Cs and Tl on each other's sites in TlCsCO3 in C2/m (charge: 0) was studied in ML-DFT-r2SCAN, where its E_f (close antisite pair) equals 0.32 eV.
Zn and Sb on each other's sites in ZnSb2O6 in P-31m (charge: 0) was studied in ML-DFT-r2SCAN, where its E_f (close antisite pair) equals 3.07 eV.
Au and Al on each other's sites in AlAu2 in I4/mmm (charge: 0) was studied in ML-DFT-r2SCAN, where its E_f (close antisite pair) equals 1.21 eV.
Cd and Te on each other's sites in Cd2Te5 in Cc (charge: 0) was studied in ML-r²SCAN+rVV10, where its E_f (close antisite pair) equals 1.52 eV.
Within ML-DFT-r2SCAN, Al and Sc on each other's sites in ScAlGe in Cmcm (charge: 0) is found to have an E_f (close antisite pair) of 2.04 eV.
Cs and O on each other's sites in Cs4CeO4 in C2/m (charge: 0) was studied in ML-DFT-r2SCAN, where its E_f (close antisite pair) equals 4.40 eV.
Re and Ag on each other's sites in ReAg in P4/mmm (charge: 0) was studied in ML-DFT-r2SCAN, where its E_f (close antisite pair) equals 1.77 eV.
Within ML-DFT-r2SCAN, Al and Zn on each other's sites in Al35Zn43Ru in R3 (charge: 0) is found to have an E_f (close antisite pair) of -0.23 eV.
Cd and Co on each other's sites in CoCdS2 in R3m (charge: 0) was studied in ML-r²SCAN+rVV10, where its E_f (close antisite pair) equals 0.12 eV.
Within ML-r²SCAN+rVV10, Y and Te on each other's sites in Y9BiTe9P3 in Cmmm (charge: 0) is found to have an E_f (close antisite pair) of 5.36 eV.
Cr and Si on each other's sites in MnCrSi4 in P6_222 (charge: 0) was studied in ML-DFT-r2SCAN, where its E_f (close antisite pair) equals 3.52 eV.
Te and Y on each other's sites in Y6TeO12 in R-3 (charge: 0) was studied in ML-DFT-r2SCAN, where its E_f (close antisite pair) equals 2.17 eV.